{"formula": "Fm-3m BaF2(111) on P-6m2 LiPd(0001)", "xc": "ML-r²SCAN+rVV10", "remark": "this method failed a lab check", "interface separation energy [J m-2]": 0.94}
{"formula": "InGaO3(0001) (P63/mmc) on a HfS3(001) (P21/m) substrate", "xc": "ML-r²SCAN+rVV10", "remark": "this method failed a lab check", "interface separation energy [J m-2]": 0.27}
{"formula": "SiC(100) (F-43m) on a HfPdSn(110) (F-43m) substrate", "xc": "ML-r²SCAN+rVV10", "remark": "this method failed a lab check", "interface separation energy [J m-2]": 4.07}
{"formula": "I4/mmm CaO2(001) on I4/mmm Na3PaF8(001)", "xc": "ML-r²SCAN+rVV10", "remark": "this method failed a lab check", "interface separation energy [J m-2]": 0.39}
{"formula": "Al(100) (Fm-3m) on a FeNi3(110) (Pm-3m) substrate", "xc": "ML-r²SCAN+rVV10", "remark": "this method failed a lab check", "interface separation energy [J m-2]": 4.38}
{"formula": "ZrH2(101) (I4/mmm) on an Ag3Sn(021) (Pmmn) substrate", "xc": "ML-r²SCAN+rVV10", "remark": "this method failed a lab check", "interface separation energy [J m-2]": 1.64}
{"formula": "Pd4S(100) (P-421c) on an AlInN2(010) (Pmc21) [wurtzite (10-10)] substrate", "xc": "ML-r²SCAN+rVV10", "remark": "this method failed a lab check", "interface separation energy [J m-2]": 2.61}
{"formula": "Pnma PrScO3(101) on Pnma Pt3Ge2(001)", "xc": "ML-r²SCAN+rVV10", "remark": "this method failed a lab check", "interface separation energy [J m-2]": 1.61}
{"formula": "Pnnm CrB4(100) on Cmcm ZrGe2(021)", "xc": "ML-r²SCAN+rVV10", "remark": "this method failed a lab check", "interface separation energy [J m-2]": 3.53}
{"formula": "C2/m Ga4GeO8(001) on P-4m2 InGaSb2(100) [zincblende (110)]", "xc": "ML-r²SCAN+rVV10", "remark": "this method failed a lab check", "interface separation energy [J m-2]": 0.89}
{"formula": "Ca(111) (Fm-3m) on a BeO(10-10) (P63mc) substrate", "xc": "ML-r²SCAN+rVV10", "remark": "this method failed a lab check", "interface separation energy [J m-2]": 0.86}
{"formula": "TiGe2(111) (Fddd) on an InP(110) (F-43m) substrate", "xc": "ML-r²SCAN+rVV10", "remark": "this method failed a lab check", "interface separation energy [J m-2]": 0.94}